Estimated by a model fitted to DFT

Task: estimate the ML-predicted HSE06 result for Cd hopping via vacancies in ZrO2 (P42/nmc) (tetragonal, on Zr's site, paired with a vacancy of Zr, charge -6).
Answer: migration enthalpy 2.73 eV

Task: estimate the surrogate r2SCAN result for the interstitial Ga atom in charge state +1 in GeO2 (P42/mnm) (rutile).
Answer: long-range migration barrier 0.73 eV

Task: estimate the ML-r2SCAN result for As in interstitial configuration in the +1 charge state in zinc-blende GaP.
Answer: kinetic barrier to long-range diffusion 0.6 eV

Q: What does ML-predicted r2SCAN give for the -2 state of vacancy-mediated Be_Zn (V_Zn partner) in ZnTe (zinc-blende)?
A: The rate-limiting migration barrier is 1.46 eV.

Q: What does estimated r2SCAN give for the +3 state of interstitially diffusing N in SiC (F-43m) (3C)?
A: The migration barrier is 2.4 eV.

Task: estimate the surrogate HSE06 result for Si_O + V_O complex with charge 0 in LiTaO3 (R3c) (rhombohedral).
Answer: energy barrier for diffusion (excluding formation) 2.72 eV